Neural-network predictions for real and hypothetical materials (not calculations):

Formula & Functional & Remark & ρ [g cm⁻³] \\
\hline
La$_{0.53}$Ti$_{0.28}$Ta$_{0.19}$O$_{1.83}$ glass & ML-r2SCAN+rVV10 & a learned potential made the glass & 6.16 \\
amorphous Sb28Ge29As43 & ML-r2SCAN+rVV10 & a learned potential made the glass & 5.45 \\
Se$_{41}$Si$_{30}$Te$_{29}$ glass & ML-r2SCAN+rVV10 & a learned potential made the glass & 3.80 \\
Al$_{0.58}$Zr$_{0.29}$Si$_{0.13}$O$_{1.71}$ glass & ML-r2SCAN+rVV10 & a learned potential made the glass & 3.82 \\
NbHfSnO$_x$N$_y$ glass (Nb:Hf:Sn = 42:30:28, O:N = 64:36) & ML-r2SCAN+rVV10 & a learned potential made the glass & 6.96 \\
In$_{0.47}$Ga$_{0.39}$Zn$_{0.14}$O$_{1.43}$ glass & ML-r2SCAN+rVV10 & a learned potential made the glass & 6.13 \\
Zn$_{0.44}$Sn$_{0.39}$Hf$_{0.11}$In$_{0.06}$O$_{1.53}$ glass & ML-r2SCAN+rVV10 & a learned potential made the glass & 6.71 \\
In$_{0.71}$Sn$_{0.29}$O$_{1.65}$ glass & ML-r2SCAN+rVV10 & a learned potential made the glass & 6.80 \\
Zr$_{0.72}$Lu$_{0.16}$Si$_{0.12}$O$_{1.92}$ glass & ML-r2SCAN+rVV10 & a learned potential made the glass & 5.74 \\
Te$_{68}$Zr$_{32}$ glass & ML-r2SCAN+rVV10 & a learned potential made the glass & 5.56 \\
Al$_{0.66}$La$_{0.26}$Ti$_{0.08}$O$_{1.54}$ glass & ML-r2SCAN+rVV10 & a learned potential made the glass & 4.24 \\
ZrAlO$_x$N$_y$ glass (Zr:Al = 68:32, O:N = 50:50) & ML-r2SCAN+rVV10 & a learned potential made the glass & 4.95 \\
Si$_{0.46}$B$_{0.38}$P$_{0.16}$O$_{1.89}$ glass & ML-r2SCAN+rVV10 & a learned potential made the glass & 2.15 \\
amorphous N40B37Hf23 oxide & ML-r2SCAN+rVV10 & a learned potential made the glass & 4.40 \\
non-crystalline Fe$_{18}$Hf$_{29}$Ta$_{53}$ & ML-r²SCAN & a learned potential made the glass & 14.63 \\
non-crystalline B$_{10}$Co$_7$Fe$_{83}$ & ML-r²SCAN & a learned potential made the glass & 7.57 \\
La$_{23}$S$_{77}$ glass & ML-r2SCAN+rVV10 & a learned potential made the glass & 4.07 \\
non-crystalline Ga$_{13}$Ge$_{17}$Hf$_{70}$ & ML-r2SCAN+rVV10 & a learned potential made the glass & 12.40 \\
Nb$_{0.39}$Si$_{0.34}$Te$_{0.27}$O$_{2.195}$ glass & ML-r2SCAN+rVV10 & a learned potential made the glass & 3.98 \\
Ti$_{0.59}$Ge$_{0.31}$Ta$_{0.1}$O$_{2.05}$ glass & ML-r2SCAN+rVV10 & a learned potential made the glass & 4.39 \\
Zr$_{0.8}$Al$_{0.1}$Hf$_{0.1}$O$_{1.95}$ glass & ML-r2SCAN+rVV10 & a learned potential made the glass & 5.76 \\
Sb$_4$Sn$_{82}$Te$_{14}$ glass & ML-r2SCAN+rVV10 & a learned potential made the glass & 5.93 \\
amorphous As24Se32Te44 & ML-r2SCAN+rVV10 & a learned potential made the glass & 5.10 \\
Nb$_{0.49}$Ta$_{0.46}$La$_{0.05}$O$_{2.45}$ glass & ML-r2SCAN+rVV10 & a learned potential made the glass & 5.75 \\